{"formula": "VRuSb", "sg": "F-43m", "xc": "ML-r2SCAN", "hole polaron binding [meV]": 11}
{"formula": "C20H20F4N8O10", "sg": "P-1", "xc": "ML-r2SCAN+rVV10 shifted to the HSE06 gap", "onset of direct absorption at 10 per μm [eV]": 4.4}